# A fitted model's guesses for materials that may not exist (not first-principles results)

With ML-r2SCAN+rVV10, we obtain for the (10-1) surface of V2F4 [P21/c] a surface energy of 0.93 J/m2.